Estimates, from a fitted model

The ML-estimated optical dielectric constant of Pa-3 RuV2S7 is on the order of 13.5.

In Sn2GeS6, ML-estimated electronic dielectric constant is 6.1.

The ML-estimated high-frequency dielectric constant characteristic of TlCoS2 is 10.4.